Machine-learning estimates, not calculations

{"compound": "SiC", "space_group": "F-43m", "system": "Zn hopping via vacancies, 3C, on Si's site, paired with a vacancy of Si, charge 0", "method": "ML-estimated r2SCAN", "kinetic barrier to long-range diffusion [eV]": 5.32}